Surrogate-model predictions

Within ML-estimated r²SCAN+rVV10, cubic NbN(100) grown on cubic LaMg(110) is found to have a work of interfacial separation of 2.05 J/m^2. Within ML-estimated r²SCAN+rVV10, TiSi2(001) (C54 type) with a Sc(0001) overlayer (remark: this method has passed no lab check, and failed one on pairs that react) is found to have a work of separation (WoS) of 3.37 J/m^2. Within ML-estimated r²SCAN+rVV10, orthorhombic TaNi3(010) grown on tetragonal TaTe4(100) is found to have a work of interfacial separation of 2.29 J/m^2. Pmmn Cu3Ge(001) on I4/m CsAgO(100) was studied in ML-estimated r²SCAN+rVV10 (remark: this method failed a lab check: work of separation), where its work of interfacial separation equals 0.53 J/m^2. Within ML-estimated r²SCAN+rVV10, W(110) (Im-3m) grown on rhombohedral La2GeI2(0001) (remark: this method failed a lab check: work of separation) is found to have a work of interfacial separation of 0.45 J/m^2. cubic Ta(100) grown on cubic SrSe(100) was studied in ML-estimated r²SCAN+rVV10 (remark: this method failed a lab check: work of separation), where its work of interfacial separation equals 0.98 J/m^2. Within ML-estimated r²SCAN+rVV10, orthorhombic Ta5B6(010) grown on hexagonal ZrB2(10-11) is found to have a work of interfacial separation of 5 J/m^2. Within ML-estimated r²SCAN+rVV10, cubic Co2FeAl(110) grown on cubic LaRu2(100) is found to have a work of interfacial separation of 3.52 J/m^2. ζ-Fe2N-structured Mo2C(101) with an Al3Sc(111) overlayer was studied in ML-estimated r²SCAN+rVV10 (remark: this method has passed no lab check, and failed one on pairs that react), where its work of separation (WoS) equals 3.45 J/m^2. Within ML-estimated r²SCAN+rVV10, Cd(0001) on C(0001) (graphite structure) (remark: this method failed its lab check) is found to have a work of separation (WoS) of 0.36 J/m^2. Within ML-estimated r²SCAN+rVV10, I4/mcm Ta5Si3(110) on P63/mmc NiAs(10-10) is found to have a work of interfacial separation of 3.53 J/m^2. tetragonal Hf3Te2(001) grown on orthorhombic FeAs2(101) was studied in ML-estimated r²SCAN+rVV10 (remark: this method failed a lab check: work of separation), where its work of interfacial separation equals 0.51 J/m^2. Fm-3m Ac(111) on R3m InSe(0001) was studied in ML-estimated r²SCAN+rVV10 (remark: this method failed a lab check: work of separation), where its work of interfacial separation equals 1.57 J/m^2. cubic Nb3Te(111) grown on cubic Al(111) was studied in ML-estimated r²SCAN+rVV10, where its work of interfacial separation equals 3.27 J/m^2. Within ML-estimated r²SCAN+rVV10, trigonal Ta2C(10-10) grown on tetragonal RuO2(100) is found to have a work of interfacial separation of 5.96 J/m^2. cubic ScAl3(100) grown on hexagonal Ru2B3(10-12) was studied in ML-estimated r²SCAN+rVV10, where its work of interfacial separation equals 4.03 J/m^2. monoclinic Pt3Si(11-1) grown on trigonal La2O2S(0001) was studied in ML-estimated r²SCAN+rVV10 (remark: this method failed a lab check: work of separation), where its work of interfacial separation equals 1.28 J/m^2. hexagonal ZrTe(10-11) grown on cubic Fe3O4(110) was studied in ML-estimated r²SCAN+rVV10, where its work of interfacial separation equals 2.2 J/m^2. I4/mcm Mo2B(001) on R-3m NaTmS2(10-14) was studied in ML-estimated r²SCAN+rVV10 (remark: this method failed a lab check: work of separation), where its work of interfacial separation equals 1.95 J/m^2. Within ML-estimated r²SCAN+rVV10, trigonal AgScSe2(10-14) grown on hexagonal TlInS2(10-10) is found to have a work of interfacial separation of 0.98 J/m^2. Within ML-estimated r²SCAN+rVV10, monoclinic HfTe3(001) grown on monoclinic ZrMo2O8(001) (remark: this method failed a lab check: work of separation) is found to have a work of interfacial separation of 0.36 J/m^2. orthorhombic LaFeO3(100) grown on orthorhombic CaSnO3(001) was studied in ML-estimated r²SCAN+rVV10, where its work of interfacial separation equals 3.02 J/m^2. monoclinic ZrSe3(001) grown on hexagonal WS2(0001) was studied in ML-estimated r²SCAN+rVV10, where its work of interfacial separation equals 0.3 J/m^2. cubic MgCu2(110) grown on tetragonal ZnCN2(110) was studied in ML-estimated r²SCAN+rVV10 (remark: this method failed a lab check: work of separation), where its work of interfacial separation equals 1.08 J/m^2.